ML-r2SCAN+U gives Cu$_{6}$Tc$_{5}$O$_{16}$ (C2, no. 5) (temp. 300 K) a monoisotopic lattice thermal conductivity of 2.53 W m⁻¹ K⁻¹.
ML-r2SCAN+rVV10 predicts that K2SiS4 (P-1) (at 300 K) has a monoisotopic lattice thermal conductivity of 0.71 W m⁻¹ K⁻¹.
ML-r2SCAN+U gives La$_{3}$UTeO$_{9}$ (Cmcm, no. 63) (temp. 300 K) a monoisotopic lattice thermal conductivity of 2.96 W m⁻¹ K⁻¹.
ML-DFT-r2SCAN predicts that TlLaTe$_{2}$ (P6$_{3}$/mmc, no. 194) (temp. 300 K) has a monoisotopic lattice thermal conductivity of 0.93 W m⁻¹ K⁻¹.